Answer: the room-temperature ML-estimated atomic volume of Cs5Zn4Sn5H4S17N (I-4m2) is 31.1 Å^3.
Answer: the room-temperature ML-estimated atomic volume of TlCdAlF6 is 14.07 Å^3.
Answer: the room-temperature ML-estimated atomic volume of ScH6C2BrO8 is 11.23 Å^3.
Answer: the room-temperature ML-estimated atomic volume of Cs2TeO4 is 22.2 Å^3.
Answer: the room-temperature ML-estimated atomic volume of BaNiTe2 is 29.4 Å^3.
Answer: the room-temperature ML-estimated atomic volume of SnTe1.5Se0.5 is 29.8 Å^3.
Answer: the room-temperature ML-estimated atomic volume of Pr3Co4Si13 is 15.45 Å^3.
Answer: the room-temperature ML-estimated atomic volume of Mg5Ho5Fe4Al12P6 is 17.45 Å^3.
Answer: the room-temperature ML-estimated atomic volume of HfAg2O3 is 14.08 Å^3.
Answer: the room-temperature ML-estimated atomic volume of La1.98Sr0.02CuO4 is 13.71 Å^3.
Answer: the room-temperature ML-estimated atomic volume of RbTiAsS5 is 25.4 Å^3.
Answer: the room-temperature ML-estimated atomic volume of Ag3In2As3 is 21.2 Å^3.
Answer: the room-temperature ML-estimated atomic volume of Cs2ZnOs(CP)6 is 23.7 Å^3.
Answer: the room-temperature ML-estimated atomic volume of Fe3H24C6O4N6 is 8.65 Å^3.